Estimates for ideal, clean interfaces

According to ML-r2SCAN+rVV10, Pnma Nb2C(100) on P-3m1 SrMg2As2(0001) (remark: this method failed a lab check: work of separation) has a work of separation of 2.19 J/m².

At the ML-r2SCAN+rVV10 level, ZrO2(111) (Fm-3m) on top of InSb(111)A (F-43m) shows a work of separation of 0.43 J/m².

At the ML-r2SCAN+rVV10 level, Pm-3m YPt3(100) on Fm-3m KBr(100) (remark: this method failed a lab check: work of separation) shows a work of separation of 0.58 J/m².

At the ML-r2SCAN+rVV10 level, Pmc21 AlGaN2(010) [wurtzite (10-10)] on Pnma SrCaGe(100) shows a work of separation of 1.77 J/m².

At the ML-r2SCAN+rVV10 level, TbMg(100) (Pm-3m) on top of GdTaO4(001) (P2/c) (remark: this method failed a lab check: work of separation) shows a work of separation of 2.13 J/m².

According to ML-r2SCAN+rVV10, Ce(001) on Al-ended AlB2(0001) (aluminium diboride structure) (remark: this method has passed no lab check, and failed one on pairs that react) has a work of separation of 2.29 J/m².

At the ML-r2SCAN+rVV10 level, ThGe(100) (Fm-3m) on top of Cu2CdSiTe4(110) (I-42m) (remark: this method failed a lab check: work of separation) shows a work of separation of 1.16 J/m².

According to ML-r2SCAN+rVV10, InGaN2(100) (Pmc21) [wurtzite (11-20)] on top of Al2O3(100) (C2/m) has a work of separation of 0.81 J/m².

According to ML-r2SCAN+rVV10, Pm-3m CoAl(110) on Fm-3m ScS(100) has a work of separation of 1.83 J/m².

According to ML-r2SCAN+rVV10, KI(100) (Fm-3m) on top of AgTcO4(101) (I41/a) has a work of separation of 0.48 J/m².

According to ML-r2SCAN+rVV10, PrHg(111) (Pm-3m) on top of Ti2N(210) (P42/mnm) has a work of separation of 2.5 J/m².

At the ML-r2SCAN+rVV10 level, Bi2GeO5(110) (Cmc21) on top of K3OI(100) (Pm-3m) shows a work of separation of 1.58 J/m².

At the ML-r2SCAN+rVV10 level, TaN(100) (Fm-3m) on top of Ba2SnO4(001) (I4/mmm) (remark: this method failed a lab check: work of separation) shows a work of separation of 0.81 J/m².

At the ML-r2SCAN+rVV10 level, AlAs(100) (F-43m) on top of Sr3Ti2O7(001) (I4/mmm) shows a work of separation of 1.66 J/m².

At the ML-r2SCAN+rVV10 level, KLaO2(10-14) (R-3m) on top of La2Sn2O7(100) (Fd-3m) shows a work of separation of 1.33 J/m².

According to ML-r2SCAN+rVV10, Os(0001)/Nb-terminated aluminium diboride-type NbB2(0001) (remark: this method has passed no lab check, and failed one on pairs that react) has a work of separation of 6.17 J/m².

According to ML-r2SCAN+rVV10, F-43m ZnSe(110) on P4/nmm PbClF(001) has a work of separation of 0.22 J/m².

At the ML-r2SCAN+rVV10 level, YRh2(110) (Fd-3m) on top of CaCrO4(110) (I41/amd) (remark: this method failed a lab check: work of separation) shows a work of separation of 2.13 J/m².

At the ML-r2SCAN+rVV10 level, LaMg(110) (Pm-3m) on top of AuSn(10-11) (P63/mmc) shows a work of separation of 2.34 J/m².

According to ML-r2SCAN+rVV10, ZrGe(001) (Pnma) on top of Li2S(111) (Fm-3m) (remark: this method failed a lab check: work of separation) has a work of separation of 1.02 J/m².

According to ML-r2SCAN+rVV10, TiN(100) (Fm-3m) on top of TaN(10-10) (P-62m) has a work of separation of 3.44 J/m².

At the ML-r2SCAN+rVV10 level, AuSn4(110) (Ccce) on top of PrMg(110) (Pm-3m) shows a work of separation of 1.99 J/m².

At the ML-r2SCAN+rVV10 level, Rh(001)/Al-terminated 211 MAX-type Nb2AlC(0001) (remark: this method has passed no lab check, and failed one on pairs that react) shows a work of separation of 5.77 J/m².

At the ML-r2SCAN+rVV10 level, Pt2Si(101) (I4/mmm) on top of Ta2Si(211) (I4/mcm) shows a work of separation of 3.64 J/m².